| Compound | Space group | Method | Enthalpy of formation [eV per atom] |
|---|---|---|---|
| Zr$_{8}$In | I4/mmm | ML-r2SCAN meta-GGA | -0.08 |